Estimates from a network trained on simulations for real and hypothetical materials (not calculations)

| Compound | Symmetry | System | Theory | Remark | Result |
|---|---|---|---|---|---|
| Zn2SnO4 | P4122 | Zn migration by the interstitial mechanism, charge: 2, path: the easiest | ML-HSE06 on a learned potential's paths | - | migration barrier 0.35 eV |
| In0.375Ga0.625As/Hg0.5Zn0.375Cd0.125Se on InP(001) | - | - | ML-HSE06 + SOC | this method failed a lab check | hole barrier from the first layer into the second 0.44 eV |
| P-AuBr(001) on an orthorhombic GeSe(100) substrate | - | - | ML-r2SCAN+rVV10 | this method failed a lab check | work of separation 0.25 J/m² |
| CoIrAl2 | No. 225 | - | ML-r2SCAN | - | shear modulus 111 GPa |
| Zn in Al at 800 K | - | - | ML-r2SCAN | - | free energy of segregation to grain boundaries -0.16 eV |
| a-ZrFeNb (atomic ratio Zr:Fe:Nb = 82:12:6) | - | - | ML-r2SCAN | a learned potential made the glass | density 6.76 g/cm³ |
| Sr2Mg17 | No. 166 | - | ML-r2SCAN+rVV10 | - | formation energy -0.04 eV per atom |
| BiMo2O6 | No. 15 | - | ML-r2SCAN | - | bulk modulus 145 GPa |
| SrNb2Zn4Ga5Ir2 | No. 63 | - | ML-HSE06 | - | estimated band gap 0.00 eV |
| hexagonal Sc5Ge3(0001) on a wurtz-stannite Cu2HgSiS4(010) substrate | - | - | ML-r2SCAN+rVV10 | this method failed a lab check | work of separation 2.47 J/m² |
| SrAl3Ge2 | No. 129 | - | ML-PBEsol | - | shear modulus 23.8 GPa |
| Fm-3m ZrO2(111) on I-42d CuInSe2(110) | - | - | ML-r2SCAN+rVV10 | this method failed a lab check | work of separation 0.61 J/m² |